According to ML-r2SCAN+U, Cl24 K5 Ni1 Pu6 (F-43m) has a formation energy per atom of -2.24 eV per atom.
At the ML-r2SCAN level, K1 Nb8 Ni2 O18 Pb1 (Pmn21) shows a formation energy per atom of -2.47 eV per atom.
According to ML-r2SCANh, Ag1 Ga1 Se1 Te1 (Cc) has a formation energy per atom of -0.48 eV per atom.
According to ML-r2SCAN, ZrNbSiBO8 (I-4m2) has a formation energy per atom of -3.03 eV per atom.
At the ML-r2SCAN level, Ir1 Rh1 Zn2 (Cm) shows a formation energy per atom of -0.29 eV per atom.
At the ML-r2SCAN+rVV10 level, O8 Re1 V1 Zn2 (C2) shows a formation energy per atom of -1.94 eV per atom.
According to ML-r2SCAN, Ba2 Fe1 O10 Si1 Sm2 Zn2 (P1) has a formation energy per atom of -2.78 eV per atom.
At the ML-r2SCAN level, Fe2 Mo3 Zn5 Zr10 (P4/nmm) shows a formation energy per atom of -0.17 eV per atom.